These calculated values have been blurred a little, so none is exact

α-quartz SiO2, C on the Si sublattice with a vacancy on the O sublattice as its nearest neighbour; approximate HSE06 (remark: C_Si–v_O(0) may not be converged; C_Si–v_O(0) has rearranged away from the named sites); 0/-1 ionization level above the VBM 7.27 eV
monoclinic HfO2 (P21/c), substitutional Mg on the Hf site and Sr on the Hf sublattice on neighbouring sites; approximate HSE06 (remark: the host may rearrange around Mg_Hf–Sr_Hf(+1); a lower state of Mg_Hf–Sr_Hf(+1) may be missing; the host may rearrange around Mg_Hf–Sr_Hf(0)); thermodynamic +1/0 level above the valence band 0.5 eV
wurtzite GaN, As at a N site paired with interstitial F; approximate HSE06 (remark: the host may rearrange around As_N–F_i(+1); As_N–F_i can rearrange into a lower defect); position of the +1/-1 level above the VBM 1.53 eV
α-Al2O3, C_Al-C_O pair; approximate HSE06 (remark: the host may rearrange around C_Al–C_O(+4); a level of C_Al–C_O may be missing); transition level above valence band (+4/+3) 1.65 eV